A fitted model's guesses for known or invented materials:

| Formula | Symmetry | Case | Functional | Remark | Result |
|---|---|---|---|---|---|
| Zr3Nb3O3N7 | No. 8 | - | ML-r2SCAN | - | ΔHf -1.95 eV/atom |
| Bi3SbO7 | No. 2 | Pb substituting for Bi, optimal growth conditions for forming the defect | ML-r2SCAN with HSE06 band edges | further charges may be stable | formation energy with the Fermi level at midgap 0.13 eV |
| C20H14O10Zn | No. 2 | - | ML-r2SCAN | - | bulk modulus B 21.1 GPa |
| Sr3AlAs3 | Cmce | (110) surface, from the bulk band edges | ML-HSE06 | - | ionization potential (IP) 3.47 eV |
| Mo2Tc5P2 | No. 59 | - | ML-r2SCAN | - | ΔHf -0.31 eV/atom |
| stack with a mixed oxide of lutetium (75%) and phosphorus (25%) between amorphous SiO2 and amorphous HfO2 | - | - | ML-r2SCAN | a learned potential made the glass; this method failed a lab check; the HfO2 is largely crystalline | Vt shift -0.247 V |
| Y2AlS4 | Pca21 | - | ML-r2SCAN | - | mh 1.96 mₑ |
| CaCl2F8 (100) | No. 124 | - | ML-r2SCAN | - | surface energy σ 0.14 J/m^2 |
| rhombohedral chromium germanium telluride (0001) on top of tetragonal lead titanate (100) | - | - | ML-r2SCAN+rVV10 | this method failed a lab check | ideal work of separation 0.40 J/m^2 |
| C2H10ClN2O2As | No. 4 | - | ML-HSE06 | - | predicted bandgap energy 5.70 eV |
| tetragonal SrBi2Ta2O9 (105) | - | - | ML-r2SCAN | - | ionization potential (IP) 6.51 eV |
| Rb4Sn2Nb7 | No. 42 | - | ML-HSE06 | - | predicted bandgap energy 0.00 eV |
| bilayer FeBr3 | - | - | ML-r2SCAN+rVV10 | this method failed a lab check | W_sep 0.202 J/m^2 |
| crystalline OsHf/alumina interface, with 2 interfacial O atoms per nm² | - | - | ML-r2SCAN | a learned potential made the glass; this method failed a lab check | gate electrode EWF 3.87 eV |
| monolayer germanium selenide/ruthenium(0001) | - | - | ML-r2SCAN+rVV10 with HSE06 band edges | this method failed a lab check | Schottky barrier to the conduction band 0.81 eV |
| Mg9ZnCu2 | No. 123 | - | ML-r2SCAN | - | Drude plasma frequency 6.87 eV |
| perovskite SmGaO3 | - | - | ML-r2SCAN | - | Tr(κL)/3 of the isotopically pure material at room temperature (BTE, r2SCAN functional) 6.6 W/mK |
| Mg(0001) on YAlO3(100) (orthorhombic perovskite structure) | - | - | ML-r2SCAN+rVV10 | this method failed a lab check | ideal work of separation 1.02 J/m^2 |
| PaPuS3 (101) | No. 62 | - | ML-r2SCAN+rVV10 | - | surface energy σ 1.03 J/m^2 |
| monoclinic hafnium triselenide (001)/cubic RbHgF3(110) interface | - | - | ML-r2SCAN+rVV10 with HSE06 band edges | - | valence band lineup (HfSe3 measured from RbHgF3) 1.19 eV |
| MgAl2Se4 | Pnma | - | ML-r2SCAN | - | Tr(κL)/3 of the isotopically pure material at room temperature (BTE, r2SCAN functional) 3.5 W/mK |
| Cu(Sr) alloy at 750 K | - | - | ML-r2SCAN | - | ΔG_seg (bulk → GB) -1.94 eV |
| β-(AlxGa1−x)2O3 (x = 0.25)/β-AlxIn1−xGaO3 (x = 0.75), strained to β-Al0.75In0.5Ga0.75O3 (−201) | - | - | an ML model of a dielectric-dependent hybrid with spin–orbit coupling | this method failed a lab check | valence band lineup (β-Al0.5Ga1.5O3 measured from β-Al0.75In0.25GaO3) -0.01 eV |
| hexagonal molybdenum disulfide (0001)/stannite-type Cu2CdSnTe4(001) interface | - | - | ML-r2SCAN+rVV10 with HSE06 band edges | - | valence band lineup (MoS2 measured from Cu2CdSnTe4) -0.81 eV |